A fitted model's guesses for known or invented materials (not first-principles results).

1. cubic CuRh12NiSc8As12 (Pm-3m): ML-r2SCAN DOS at the Fermi level 0.402 per eV per atom
2. CaHf (Pnma): ML-r2SCAN DOS at the Fermi level 0.75 per eV per atom